# ML estimates for real and hypothetical materials (not simulated directly)

With ML-HSE06, we obtain for the (10-11) surface of AgCd2GaSe4 (P-3) (from the bulk band edges) a conduction band minimum below the vacuum level of 4.79 eV. With ML-r²SCAN+rVV10, we obtain for a VN(100) (Fm-3m)/Bi(01-12) (R-3m) junction a ΔΦ (VN relative to Bi) of -0.30 eV.